{"compound": "Ge10H10CoI", "space_group": "Cmcm", "method": "ML-r²SCAN + SOC", "spin-splitting coefficient αCB [eV Å]": 0.0000}